Machine-learning estimates, not calculations

anatase TiO2, complex of the Cu_i defect and the N interstitial at nearest-neighbour separation by ML-predicted HSE06 => neutral binding energy 1.58 eV
wurtzite GaN, one Ni atom in place of a host Ga atom paired with the Zn-on-Ga substitution at nearest-neighbour distance by surrogate HSE06 => binding energy of the -1 complex 0.15 eV
rhombohedral LaAlO3 (R-3c), F_O substitution paired with Re at an Al site by estimated HSE06 => stabilization energy of the pair in F_O(+1) + Re_Al(0) → F_O–Re_Al(+1) 0.15 eV
c-BAs, nearest-neighbor pair of a Fe atom at an interstitial site and Ti substituting for B by surrogate HSE06 => binding energy (positive if they attract) (Ti_B(+1) + Fe_i(0) → Ti_B–Fe_i(+1)) 0.48 eV
β-Si3N4 (P63/m), empty N lattice site and Sn on the Si sublattice on neighbouring sites by ML-estimated HSE06 => binding energy of the complex formed via Sn_Si(0) + v_N(+1) → Sn_Si–v_N(+1) 1.68 eV
zinc-blende InP (F-43m), 1NN complex of one S atom in place of a host P atom with Ba at a site normally held by In by ML-estimated HSE06 => binding energy of the pair in charge state 0 0.65 eV
germanium, Bi on Ge's site next to interstitial Li by ML-predicted HSE06 => charge-conserving binding energy for Bi_Ge(+1) + Li_i(+1) → Bi_Ge–Li_i(+2) -0.28 eV
4H-SiC, complex of a single Fe interstitial and the Ti-on-Si substitution at nearest-neighbour separation by surrogate HSE06 => energy lowering upon pairing, Ti_Si(0) + Fe_i(+2) → Ti_Si–Fe_i(+2) 0.63 eV
rutile SnO2 (P42/mnm), C-on-O substitution and the Ga_Sn substitutional defect on neighbouring sites by estimated HSE06 => binding energy (positive if they attract) (between neutral defects) 3.69 eV
Si2N2O (Cmc21), C on N's site next to Lu on Si's site by surrogate HSE06 => binding energy when E_F lies at the valence band's top 1.42 eV
sphalerite (ZnS), Fe_Zn-Sb_Zn complex by ML-predicted HSE06 => binding energy (positive if they attract) (Fe_Zn(+1) + Sb_Zn(+1) → Fe_Zn–Sb_Zn(+2)) -0.28 eV
Hf0.5Zr0.5O2 in hafnia's polar orthorhombic form, with Hf and Zr in alternate (001) planes, complex of a vacancy on the Zr sublattice and a single Na atom replacing Zr at nearest-neighbour separation by surrogate HSE06 => reaction energy gain for Na_Zr(0) + v_Zr(0) → Na_Zr–v_Zr(0) 1.45 eV
hexagonal BN, N_B-Nb_B complex by ML-estimated HSE06 => binding energy for N_B(+1) + Nb_B(+1) → N_B–Nb_B(+2) 0.82 eV
β-Ga2O3, interstitial H paired with a single Ni interstitial at nearest-neighbour distance by surrogate HSE06 => binding energy (positive if they attract) (H_i(+1) + Ni_i(+2) → H_i–Ni_i(+3)) -0.66 eV
monoclinic ZrO2, nearest-neighbor pair of barium replacing a zirconium atom and aluminum substituting for zirconium by ML-HSE06 => neutral-state association energy 1.89 eV
crystalline InGaZnO4, with Ga and Zn ordered in rows, Li-on-Zn substitution and the Fe_Ga substitutional defect side by side by estimated HSE06 => energy released by the reaction Fe_Ga(0) + Li_Zn(0) → Fe_Ga–Li_Zn(0) 0.29 eV
alpha-SnO (P4/nmm), Zn on Sn's site next to interstitial Cu by ML-HSE06 => energy gain upon Zn_Sn(-2) + Cu_i(+1) → Zn_Sn–Cu_i(-1) 0.87 eV
w-AlN, Sc in place of one Al atom paired with a Li atom at an interstitial site by ML-HSE06 => binding energy (positive if they attract) (between neutral defects) 0.4 eV
α-Al2O3, vacancy on the O sublattice paired with the Co interstitial at nearest-neighbour distance by ML-estimated HSE06 => binding energy (positive if they attract) (between neutral defects) 1.89 eV
c-In2O3, substitutional Ca on the In sublattice beside C substituting for O by surrogate HSE06 => association energy for C_O(+2) + Ca_In(-1) → C_O–Ca_In(+1) 1.18 eV
diamond cubic Si (Fd-3m), F_Si-Li_i pair by surrogate HSE06 => charge-conserving binding energy for F_Si(0) + Li_i(+1) → F_Si–Li_i(+1) 0.88 eV
hafnon (HfSiO4), nearest-neighbor pair of a Zn_Hf substitution and Si on the Hf site by ML-HSE06 => binding energy of the +2 complex 0.77 eV
HfO2 (Pca21), niobium atom occupying a hafnium site paired with a tantalum atom occupying a hafnium site by ML-HSE06 => stabilization energy of the pair in Nb_Hf(+1) + Ta_Hf(+1) → Nb_Hf–Ta_Hf(+2) 0.04 eV
wurtzite ZnO, In in place of one Zn atom next to an extra, interstitial Li atom by ML-predicted HSE06 => fixed-charge binding energy for In_Zn(+1) + Li_i(+1) → In_Zn–Li_i(+2) -0.49 eV
α-quartz SiO2 (P3221), first-neighbour pair formed by the F_i defect and one Nb atom in place of a host Si atom by ML-estimated HSE06 => binding energy with the Fermi level at the valence band's top -0.28 eV
diamond (C), single Cl atom replacing C and a single Be atom replacing C on neighbouring sites by ML-predicted HSE06 => binding energy at E_F = the valence band's top 3.86 eV
cubic GaP, Al on Ga's site next to As on Ga's site by surrogate HSE06 => neutral binding energy 0.12 eV
bulk 2H-WS2, C_W-In_W pair by ML-HSE06 => binding energy for all-neutral constituents 0.64 eV
CaF2 (Fm-3m), complex of Mn occupying one Ca site and a vacant F site at nearest-neighbour separation by estimated HSE06 => binding energy for E_F pinned at mid-gap 0.26 eV
cubic Sc2O3, substitutional C on the O site with substitutional Hf on the Sc site as its nearest neighbour by ML-predicted HSE06 => stabilization energy of the pair in C_O(+2) + Hf_Sc(+1) → C_O–Hf_Sc(+3) -0.36 eV
2H-MoS2, complex of a C_S substitution and substitutional Y on the Mo sublattice by estimated HSE06 => binding energy at E_F = the valence band's top 0.88 eV
bixbyite Y2O3, Cd on Y's site next to Cu on Y's site by surrogate HSE06 => complex binding energy for total charge -1 0.64 eV